Estimates, from a fitted model

compound | ML-estimated band gap E_g [eV]
AlNiSb₄Te₈ 0.31
Cd₀.₈₅Hg₀.₁₅S 1.93
Cs3SmCdH8 3.74
CaGe₀.₁₇Si₀.₈₃O₃ 6.48
Sr₀.₂GdAl₃Pb₁.₈O₈ 4.30
RbAlSe2 3.53
LiCaAs 1.79
ZnBiSe 0.63
Hg₃I₁₂PdRb₂ 1.92
CaSr4P3O12.89H0.89F0.09Cl0.04 7.11
Na2Mo(Br2O7)2 3.43
Mo₀.₀₁Ti₀.₉₉I₄O₁₂ 3.33
H₂Mg₂O₆Se 5.53
Br₈IRbSe₂ 2.09
BaTa2N4 1.54
P31c KLiO₄Se 5.46
barium gadolinium tantalum oxide (Ba₂GdTaO₆) 4.61
Mg₃Sb₁.₂₆Bi₀.₇₄ 0.29
AuCuTe₄ 0.12
Sr5Bi3Te2O15 2.65
Na₀.₄Cu₀.₇Pt₀.₈₃Pd₀.₁₄Bi₀.₉₇S₂.₉₆ 0.80
AgAlS₄Si 3.63
CoLu₄O₇ 3.20
In₀.₆Al₀.₄N 2.38